Approximate values from a learned model (not calculations).

rhombohedral PtPd (R-3m) by ML-r²SCAN → intraband plasma frequency 7.41 eV
Sc5In2O2 (Imma) by ML-r²SCAN → intraband plasma frequency 1.85 eV
tetragonal Mg2Ga8Al (P4/mmm) by ML-r²SCAN → intraband plasma frequency 8.22 eV
orthorhombic Al2VNi19B18 (Pnma) by ML-r²SCAN → intraband plasma frequency 2.00 eV
trigonal Ga2Cu15As6Pt45 (P3) by ML-r²SCAN → intraband plasma frequency 2.60 eV
monoclinic Ba8CoPt2Sr (P2/m) by ML-r²SCAN → intraband plasma frequency 1.60 eV
monoclinic Ca2RuIrO6 (P2_1/c) by ML-r2SCAN+rVV10, from the Fermi surface → average plasma frequency 1.41 eV
tetragonal Hf2RuTl2 (I4/mmm) by ML-r²SCAN → intraband plasma frequency 4.11 eV